Neural-network predictions for known or invented materials (not first-principles results).

* RbY3Hf2O9 [P21/m]: ML-HSE06 hybrid DFT estimated electronic band gap 5.29 eV